Estimates for ideal, clean interfaces

{"formula": "LaCd(100) (Pm-3m)/TiRu(110) (Pm-3m) junction", "xc": "ML-r2SCAN+rVV10", "work of interfacial separation [J/m²]": 2.8}
{"formula": "InGaSb2(001) (P-4m2) [zincblende (100)]/NaRhO2(10-14) (R-3m) junction", "xc": "ML-r2SCAN+rVV10", "work of interfacial separation [J/m²]": 1.3}
{"formula": "Ti(0001) bonded to SrO-terminated cubic perovskite-type SrTiO3(001)", "xc": "ML-r2SCAN+rVV10", "remark": "this method failed a lab check: a work of adhesion's change between two substrates", "work of separation (WoS) [J/m²]": 1.6}
{"formula": "Ti8C5(0001) (R-3m)/Co2FeAl(111) (Fm-3m) junction", "xc": "ML-r2SCAN+rVV10", "work of interfacial separation [J/m²]": 4.8}
{"formula": "Os(0001) (P6_3/mmc)/Cu6Sn5(100) (C2/c) junction", "xc": "ML-r2SCAN+rVV10", "work of interfacial separation [J/m²]": 3.4}
{"formula": "NiAl(110) (Pm-3m)/GdTaO4(010) (P2/c) junction", "xc": "ML-r2SCAN+rVV10", "remark": "this method failed a lab check: work of separation", "work of interfacial separation [J/m²]": 0.9}
{"formula": "Na(110) bonded to Ta-terminated CuAl2-type Ta2B(001)", "xc": "ML-r2SCAN+rVV10", "remark": "this method has passed no lab check, and failed one on pairs that react", "work of separation (WoS) [J/m²]": 1.4}
{"formula": "Ni(100) (Fm-3m)/Ti2N(111) (P4_2/mnm) junction", "xc": "ML-r2SCAN+rVV10", "work of interfacial separation [J/m²]": 4.6}
{"formula": "4H SiC(11-20)/SnWO4(010) (Pnna) junction", "xc": "ML-r2SCAN+rVV10", "work of interfacial separation [J/m²]": 1.2}
{"formula": "Ac(110) (Fm-3m)/AlInN2(100) (Pmc2_1) [wurtzite (11-20)] junction", "xc": "ML-r2SCAN+rVV10", "remark": "this method failed a lab check: work of separation", "work of interfacial separation [J/m²]": 2.3}
{"formula": "P4/mmm TaRu(101) on Pmmn Cu3Ge(100)", "xc": "ML-r2SCAN+rVV10", "work of interfacial separation [J/m²]": 3.7}
{"formula": "Fm-3m Co(100) on Fm-3m MgSe(100)", "xc": "ML-r2SCAN+rVV10", "remark": "this method failed a lab check: work of separation", "work of interfacial separation [J/m²]": 1.3}
{"formula": "V(111) (Im-3m)/Bi4Se3(0001) (R-3m) junction", "xc": "ML-r2SCAN+rVV10", "work of interfacial separation [J/m²]": 2.9}
{"formula": "Fe3C(110) (Pnma)/Ti2AlC(0001) (P6_3/mmc) junction", "xc": "ML-r2SCAN+rVV10", "work of interfacial separation [J/m²]": 4.4}
{"formula": "Fm-3m Cu(110) on Pnnm InS(100)", "xc": "ML-r2SCAN+rVV10", "remark": "this method failed a lab check: work of separation", "work of interfacial separation [J/m²]": 1.4}
{"formula": "I4/mcm W2B(001) on P6322 Ni3N(0001)", "xc": "ML-r2SCAN+rVV10", "work of interfacial separation [J/m²]": 5.6}